Formula  Space group  Case  Method  Remark  Result
CoSi2(110)/phosphorene monolayer junction  -  -  ML-r2SCAN+rVV10 with HSE06 band edges  this method failed a lab check  electron barrier 0.6 eV
bcc vanadium metal  -  Al as a dilute alloying solute  ML-r2SCAN  -  heat of solution from its element -0.7 eV
a-(SiO2)0.81(La2O3)0.19  -  -  ML-r2SCAN with HSE06's shift  a learned potential made the glass; this method failed a lab check  predicted Tauc gap 6.5 eV
TaRh3 deposited on 4H-SiC(0001)  -  -  ML-r2SCAN  -  interface energy 0.9 J/m²
TbY3C3  R3c  -  ML-HSEsol  -  energy of formation -0.4 eV/atom
LuAuSi (210)  F-43m  -  ML-RPBE  -  adsorption energy of OH by RPBE -1.6 eV
a-Si59C41 (density 2.225 g/cm³)  -  -  ML-r2SCAN+rVV10  a learned potential made the glass  Young's modulus 140 GPa
Ba(110) on top of Ca-terminated orthorhombic perovskite-type CaTiO3(010)  -  -  ML-r2SCAN+rVV10  this method failed a lab check  work of separation 1.0 J/m²